| crystal | symmetry | theory | static ε_r |
|---|---|---|---|
| cesium uranium oxide (Cs₄UO₅) | I4/m | ML-r2SCAN and HSE06 | 11.5 |
| actinium gadolinium aluminum oxide (AcGd₃Al₈O₁₈) | R3̄ | ML-r2SCAN+U and HSE06 | 19.1 |
| cadmium beryllium sulfide (Cd₃BeS₄) | P4̄3m | ML-DFT (r2SCAN) | 9.1 |
| barium cobalt molybdenum oxide (Ba₂CoMoO₆) | Fm3̄m | ML-r2SCAN+U and HSE06 | 24.3 |
| BaPO₃F | P2₁/c | ML-DFT (r2SCAN) | 8.0 |
| lanthanum gallium tungsten oxide (LaGaWO₆) | P2/c | ML-DFT (r2SCAN) | 24.3 |
| AlCO4 | Pm | ML-hybrid DFT (HSE06) | 4.69 |
| actinium beryllium oxide (Ac₄Be₃O₉) | P2₁ | ML-DFT (r2SCAN) | 22.1 |
| tantalum magnesium oxide (TaMgO₄) | I4₁md | ML-r2SCAN+U and HSE06 | 21.8 |
| lanthanum copper oxide (La₂CuO₄) | Pbam | ML-DFT (r2SCAN) | 21.1 |
| SrMnSbCl | P4/nmm | ML-PBEsol+U | 14.0 |
| magnesium nickel oxide (Mg₈Ni₃O₁₂) | P3₁12 | ML-r2SCAN+U and HSE06 | 10.5 |
| calcium zirconium nitride (CaZrN₂) | R3̄m | ML-DFT (r2SCAN) | 80 |
| scandium rhodium oxide (ScRhO₃) | R3̄ | ML-DFT (r2SCAN) | 15.1 |
| cesium sodium manganese chloride (Cs₃NaMnCl₆) | C2/c | ML-r2SCAN+U+rVV10 and HSE06 | 6.26 |
| PbBiFeTiO₆ | R3 | ML-r2SCAN+U and HSE06 | 60.1 |